According to ML-r²SCAN, Mg(100) (#225) has a work function of 3.69 eV.
According to ML-HSE06 + spin-orbit coupling, an AlSb₀.₈₇₅As₀.₁₂₅/AlSb₀.₆₈₇₅As₀.₃₁₂₅ heterostructure on a (001) GaSb substrate (remark: this method failed a lab check) has a barrier height for holes going from AlAs₀.₁₂₅Sb₀.₈₇₅ to AlAs₀.₃₁₂₅Sb₀.₆₈₇₅ of 0.04 eV.
At the ML-r2SCAN with HSE06 band edges level, AuIn₂ in contact with AlAs(001) (remark: this method failed a lab check) shows an n-type barrier height of 1.08 eV.
At the ML-r2SCAN+rVV10 with HSE06 band edges level, P-6m2 WC(10-10) on I-42d ZnSiAs2(100) (remark: this method failed a lab check) shows an n-type barrier height of 1.14 eV.
At the ML model of a dielectric-dependent hybrid + spin-orbit coupling level, β-Al0.25Ga1.75O3/β-Al0.25In0.5Ga1.25O3 on β-Al0.5Ga1.5O3(010) (remark: this method failed a lab check) shows a barrier height for electrons going from β-Al₀.₂₅Ga₁.₇₅O₃ to β-Al₀.₂₅In₀.₅Ga₁.₂₅O₃ of -0.62 eV.
According to ML-r2SCAN with HSE06's shift, amorphous Si67B19Al14 oxynitride with 20% N (remark: a learned potential made the glass; this method failed a lab check) has an estimated optical band gap (Tauc) of 5.90 eV.
At the ML-HSE06 level, Bi₃LiO₄Cl₂ (#38) shows an estimated Eg of 3.51 eV.
According to ML-HSE06 + spin-orbit coupling, In0.125Al0.6875Ga0.1875N/In0.1875Ga0.8125N on In0.125Ga0.875N(10−10) (remark: this method failed a lab check) has a barrier height for holes going from In₀.₁₂₅Al₀.₆₈₇₅Ga₀.₁₈₇₅N to In₀.₁₈₇₅Ga₀.₈₁₂₅N of -0.38 eV.
At the ML-RPBE level, Ir₆Ru₅Co(011̄2) (#166) shows a C adsorption energy (RPBE) of 1.34 eV.
According to ML-r²SCAN, amorphous Si84Ti12La4 oxynitride with 20% N (remark: a learned potential made the glass) has an energy of formation (E_form) of -2.53 eV atom⁻¹.
At the ML-r2SCAN+rVV10 level, Ba₂AsBr(100) (#227) shows a valence band maximum below the vacuum level of 3.20 eV.
According to ML-r2SCAN+rVV10, the CuZn(110)/LaInO₃(010) interface (remark: this method failed a lab check) has a work of separation W_sep of 2.04 J/m^2.
At the ML-r2SCAN+U level, Na3WF7 (Cm) shows a valence-band hole effective mass of 23.8 m_0.
At the ML-r2SCAN+U+rVV10 level, SnNiO₃(0001) (#148) shows a valence band maximum below the vacuum level of 6.02 eV.
According to ML-r2SCAN+rVV10, TlZnNaS₃ (#63) has an electron band mass of 0.30 m_0.
According to ML-HSE06 + spin-orbit coupling, In0.5625Al0.1875Ga0.25P/Si0.5Ge0.5 on GaAs(001) (remark: this method failed a lab check) has a barrier height for electrons going from In₀.₅₆₂₅Al₀.₁₈₇₅Ga₀.₂₅P to Si₀.₅Ge₀.₅ of -0.42 eV.
According to ML-HSE06, SnAl₂S (#122) has an estimated Eg of 1.36 eV.
At the ML-r2SCAN+rVV10 level, amorphous Si75Al25 oxynitride with 44% N (remark: a learned potential made the glass) shows an E of 160 GPa.
At the ML-r²SCAN level, amorphous tantalum titanium germanium oxide (Ta₀.₄₇Ti₀.₄₁Ge₀.₁₂O₂.₂₃₅) (remark: a learned potential made the glass) shows a low-frequency dielectric constant of 19.8.
According to ML-r²SCAN, AlMn₃NdN₄ (#25) (remark: 4f levels left out) has an estimated Eg of 0.00 eV.
At the ML-HSE06 + spin-orbit coupling level, a Ga₀.₅₆₂₅In₀.₄₃₇₅As/Al₀.₈₇₅Ga₀.₁₂₅As₀.₉₃₇₅Sb₀.₀₆₂₅ heterostructure on a (001) InP substrate (remark: this method failed a lab check) shows a barrier height for electrons going from In₀.₄₃₇₅Ga₀.₅₆₂₅As to Al₀.₈₇₅Ga₀.₁₂₅As₀.₉₃₇₅Sb₀.₀₆₂₅ of 0.65 eV.
At the ML-HSE06 + spin-orbit coupling level, a Ga₀.₁₂₅In₀.₈₇₅As/AlSb₀.₈₇₅As₀.₁₂₅ heterostructure on a (001) InAs substrate (remark: this method failed a lab check) shows a barrier height for electrons going from In₀.₈₇₅Ga₀.₁₂₅As to AlAs₀.₁₂₅Sb₀.₈₇₅ of 1.34 eV.
At the ML-r²SCAN level, crystalline Al₃MoN₄ in contact with a-HfO₂ (remark: a learned potential made the glass) shows a work of adhesion Wad for rigid separation of 2.71 J/m^2.
At the ML-r2SCAN+rVV10 level, BiSb₂P₃Se (#81) shows an estimated Eg of 0.14 eV.